Neither calculated nor measured, every value below is a machine-learned model's estimate of what the named method would find. Some random noise has been added.

We consider N substituting for Ge at the interface of ZrRh3 on Ge(110) (remark: an idealized interface), for which the ML-r2SCAN interfacial segregation energy is -1.58 eV.
With ML-r2SCAN, the segregation energy per atom (most stable interface position minus a position inside the semiconductor) for substitutional In at an interface site in the Mo2C/Si(110) stack (remark: an idealized interface) is -0.8 eV.
The ML-r2SCAN+rVV10 functional places the relaxed adhesion energy (work per area to split the interface, minimized over which surface keeps the impurity) for the Cu(111)/ilmenite-type ZnTiO3(0001) junction incorporating Mn impurities at 1.2e15 cm⁻² (remark: this method failed a lab check: a work of adhesion's change between two substrates) at 2.5 J/m².
For TiO2-ended cubic perovskite-type SrTiO3(001) covered first with B at a coverage of 1.78 ML and then with Pb(001) (remark: this method failed a lab check: a work of adhesion's change between two substrates), the ML-r2SCAN+rVV10 relaxed work of separation (cost per unit area of detaching the film, with the impurity on the more favourable face) is about 1.5 J/m2.
Next is Ge containing a single H interstitial attached to a single NV defect, where ML-HSE06 puts the capture energy (drop in energy on adding one neutral interstitial to the neutral cluster) at 2.3 eV.
Note that the ML-r2SCAN+rVV10 interfacial work of separation for Au(001) on rhenium diboride-type ReB2(10-10) with N impurities at 6.2e14 cm⁻² where the two meet (remark: this method has passed no lab check, and failed one on pairs that react) is 1.73 J/m².
Applied to an extra Zn atom between lattice sites attached to a dopant-vacancy complex of composition Zn4V in Si (remark: all defects neutral), ML-HSE06 gives the interstitial-to-cluster binding energy as about 2.8 eV.
Using ML-HSE06, we find that the neutral binding energy (referenced to the two isolated neutral defects, positive if pairing is favoured) for a single Zn vacancy in ZnO after capturing the Pd interstitial is 5.1 eV.
Note that the ML-r2SCAN segregation energy (minimum dopant energy over interface sites minus its energy within the semiconductor) for Pd at an interstitial site in the interfacial region of Ag3Sb/Si(111) (remark: an idealized interface) is -1.8 eV.
We consider the Nb-on-Si substitution and one Cr atom in place of a host Si atom on neighbouring sites in Si (Fd-3m), for which the ML-HSE06 complex binding energy (sum of the two neutral formation energies minus that of the neutral pair) is 2.9 eV.
System: silicon with the Pt-on-Si substitution sitting right next to one Al atom in an interstitial position; functional: ML-HSE06; binding energy (separated minus paired, all defects neutral): 1.9 eV.
With the ML-HSE06 functional, the binding energy (separated minus paired, all defects neutral) for a single Re atom replacing Si in the first coordination shell of an interstitial Sc atom in SiGe, ordered as zinc blende (the real alloy is random) works out to about 2.1 eV.
This section concerns B occupying one Ge site at the interface that Ge(111) forms with PtGe2 (remark: an idealized interface), whose interface segregation energy (referenced to the dopant inside the semiconductor, negative if the best interface site attracts it) in ML-r2SCAN is about -0.20 eV.
For reference, the ML-r2SCAN+rVV10 interfacial work of separation for the RuAl(110)-on-WC-ended W2C(110) (ζ-Fe2N structure) interface carrying 11.3 C atoms per square nanometre (remark: this method has passed no lab check, and failed one on pairs that react) is about 3.8 J/m2.
Going by ML-r2SCAN+rVV10, the work of separation (relaxed separated slabs minus the joined interface, per unit area, with the impurity on its preferred side) for the NiAl(110)-on-Li2O(110) (antifluorite structure) interface carrying 5.7e14 atoms/cm² of Si (remark: this method failed a lab check: a work of adhesion's change between two substrates) should be 1.47 J/m2.
ML-r2SCAN+rVV10 | the TiN(001)/MgO(110) (rock salt structure) boundary decorated with an amount of O equivalent to 0.62 ML (remark: this method failed a lab check: a work of adhesion's change between two substrates) | work of separation (relaxed separated slabs minus the joined interface, per unit area, with the impurity on its preferred side) | about 2.32 J/m2
